Predictions of a model fitted to DFT for materials that may not exist (not calculations)

We ran ML-r2SCAN+rVV10 on the Sr(111)/LaAlO₃(112̄0) interface (remark: this method failed a lab check) and found that its work of separation is 1.03 J/m².

We ran ML-r2SCAN+rVV10 on the Ir(001)/MgGa₂O₄(001) interface (remark: this method failed a lab check) and found that its work of separation is 1.25 J/m².

We ran ML-r2SCAN+rVV10 on Ti(0001) on YF3(001) (β-YF3 structure) (remark: this method failed a lab check) and found that its work of separation is 1.39 J/m².

When the Sb(0001)/Zr-terminated SrZrO₃(101) interface is calculated with ML-r2SCAN+rVV10 (remark: this method failed a lab check), the work of separation is 0.41 J/m².

We ran ML-r2SCAN+rVV10 on the Al(111)/α-cristobalite-structured SiO₂(101) interface (remark: this method failed a lab check) and found that its work of separation is 0.19 J/m².

When Co(0001) on Ta-ended Ta2N(0001) (ε-Fe2N structure) is calculated with ML-r2SCAN+rVV10 (remark: this method failed a lab check), the work of separation is 5.52 J/m².

When the AgMg(110)/HfSi(210) interface is calculated with ML-r2SCAN+rVV10 (remark: this method failed a lab check), the work of separation is 2.04 J/m².

When TiN(001) on PbWO4(101) (scheelite structure) is calculated with ML-r2SCAN+rVV10 (remark: this method failed a lab check), the work of separation is 0.71 J/m².

When the K(110)/tungsten carbide-structured TaN(101̄0) interface is calculated with ML-r2SCAN+rVV10 (remark: this method failed a lab check), the work of separation is 1.07 J/m².

When the W(110)/graphite-structured C(0001) interface is calculated with ML-r2SCAN+rVV10 (remark: this method failed a lab check), the work of separation is 0.83 J/m².

When the Co(0001)/B-terminated ReB₂(0001) interface is calculated with ML-r2SCAN+rVV10 (remark: this method failed a lab check), the work of separation is 3.65 J/m².

When the CuAu(101)/Zr-terminated CaZrO₃(010) interface is calculated with ML-r2SCAN+rVV10 (remark: this method failed a lab check), the work of separation is 1.13 J/m².

We ran ML-r2SCAN+rVV10 on the Zn(0001)/Ti-terminated Ti₂AlN(0001) interface (remark: this method failed a lab check) and found that its work of separation is 3.54 J/m².

When NiAl(110) on PdCoO2(01−12) (delafossite structure) is calculated with ML-r2SCAN+rVV10 (remark: this method failed a lab check), the work of separation is 2.38 J/m².

When the Ru(0001)/LaScO₃(100) interface is calculated with ML-r2SCAN+rVV10 (remark: this method failed a lab check), the work of separation is 1.68 J/m².

When the Ag(111)/MoB₂(011̄2) interface is calculated with ML-r2SCAN+rVV10 (remark: this method failed a lab check), the work of separation is 2.41 J/m².

We ran ML-r2SCAN+rVV10 on Sb(0001) on WO3(−101) (monoclinic tungsten trioxide structure) (remark: this method failed a lab check) and found that its work of separation is 0.35 J/m².

We ran ML-r2SCAN+rVV10 on the Os(0001)/Zr-terminated SrZrO₃(101) interface (remark: this method failed a lab check) and found that its work of separation is 1.61 J/m².

When the Y(0001)/HfSi(111) interface is calculated with ML-r2SCAN+rVV10 (remark: this method failed a lab check), the work of separation is 2.87 J/m².

When the Ir(111)/NbC(110) interface is calculated with ML-r2SCAN+rVV10 (remark: this method failed a lab check), the work of separation is 4.90 J/m².

We ran ML-r2SCAN+rVV10 on the TiN(001)/V-terminated VB₂(0001) interface (remark: this method failed a lab check) and found that its work of separation is 3.24 J/m².

When the Ir(111)/CaO(001) interface is calculated with ML-r2SCAN+rVV10 (remark: this method failed a lab check), the work of separation is 1.04 J/m².

When the Sc(0001)/BaO-terminated BaSnO₃(001) interface is calculated with ML-r2SCAN+rVV10 (remark: this method failed a lab check), the work of separation is 1.57 J/m².

We ran ML-r2SCAN+rVV10 on Ag(001) on CaZrO3(001) (orthorhombic perovskite structure) (remark: this method failed a lab check) and found that its work of separation is 0.84 J/m².

When the Al₃Sc(111)/MoB₂(101̄4) interface is calculated with ML-r2SCAN+rVV10 (remark: this method failed a lab check), the work of separation is 3.00 J/m².

When the Pd(001)/OsB₂(210) interface is calculated with ML-r2SCAN+rVV10 (remark: this method failed a lab check), the work of separation is 3.80 J/m².

When the CuAu(101)/B-terminated W₂B(001) interface is calculated with ML-r2SCAN+rVV10 (remark: this method failed a lab check), the work of separation is 2.93 J/m².

When Ta(110) on Pt2Si(112) (ThH2 structure) is calculated with ML-r2SCAN+rVV10 (remark: this method failed a lab check), the work of separation is 4.42 J/m².

When the Ni(111)/NbB(010) interface is calculated with ML-r2SCAN+rVV10 (remark: this method failed a lab check), the work of separation is 4.66 J/m².

When Nb(110) on NbO(110) (niobium monoxide structure) is calculated with ML-r2SCAN+rVV10 (remark: this method failed a lab check), the work of separation is 3.65 J/m².

We ran ML-r2SCAN+rVV10 on the Pb(001)/La₂SiO₅(1̄01) interface (remark: this method failed a lab check) and found that its work of separation is 0.45 J/m².

When the Bi(0001)/TaC(110) interface is calculated with ML-r2SCAN+rVV10 (remark: this method failed a lab check), the work of separation is 1.56 J/m².